Al0.75Ga0.25Sb/Hg0.1875Mg0.8125S0.0625Se0.9375 heterojunction, strained to GaSb (001) by ML-HSE06+SOC (remark: this method failed a lab check) => valence band offset ΔEv (positive if lower in the second layer) 1.6 eV
a-Ge17Si24Sb4Te55 by ML-r²SCAN+rVV10 (remark: a learned potential made the glass) => energy of formation from the elements 0.1 eV/atom
Ba2TiGe8O20 (space group Pna21) by ML-r²SCAN => estimated energy gap 3.9 eV
Li9Zr20N30 (space group C2), (100) facet by an ML model of the study of adsorption in HSE06+D4 (starting from r²SCAN's structures) => Cl adsorption energy (HSE06+D4) -1.4 eV
NaNb2O4 (space group Pbcm) by ML-r²SCAN => estimated energy gap 0.0 eV
BaMnH9 (space group P63/mmc), (20-21) facet, from the bulk band edges by ML-r²SCAN => ionization potential (IP) 6.2 eV
Ca2La2O5 (space group R-3m) by ML-r²SCAN => static dielectric constant 25
HgHf2Zr2N3 (space group P63/mmc) by ML-r²SCAN => G-modulus 105 GPa